| crystal | space group | case | method | remark | result |
|---|---|---|---|---|---|
| Nb3Cu2Sn2 | P4/mmm | (114) surface | ML-DFT-r2SCAN | - | work function 4.39 eV |
| Os2Ta4C | Fd-3m | - | ML-r2SCAN, quasi-harmonic to first order | - | mean linear thermal expansion at 300 K by r2SCAN 5.4 10⁻⁶/K |
| NbB(111) with an Al(111) overlayer | - | - | ML-r2SCAN+rVV10 | this method failed a lab check | work of separation 3.25 J/m² |
| ordered In0.75Sc0.25N | Amm2 | - | ML-DFT-HSE06 | - | formation energy -0.35 eV/atom |
| quartz-type aluminum orthoarsenate | - | As–Al antisite pair, charge: 0 | ML-DFT-r2SCAN | - | energy to exchange two nearby atoms 2.94 eV |
| CuOF2 | C2 | - | ML-r2SCAN+rVV10 | - | mean electron effective mass 12.1 m_e |
| Au(001) on Zr-ended Zr2SnC(0001) (211 MAX structure) | - | - | ML-r2SCAN+rVV10 | this method failed a lab check | work of separation 4.33 J/m² |
| La3CuGe2 | Pnma | - | ML-r2SCAN+rVV10 | - | shear modulus 32.0 GPa |
| a-Ge0.34As0.17Te0.36Se0.13 | - | - | ML-r2SCAN+rVV10 | a learned potential made the glass | formation energy 0.03 eV/atom |
| amorphous Co0.65Cr0.2Zr0.15 alloy | - | - | ML-DFT-r2SCAN | a learned potential made the glass | density 7.94 g/cm³ |
| AsSe3 | P1 | - | ML-r2SCAN+rVV10 | - | formation energy -0.02 eV/atom |
| a-Hf0.71Si0.24Mg0.05O1.95 | - | - | ML-DFT-r2SCAN | a learned potential made the glass | static dielectric constant 14.0 |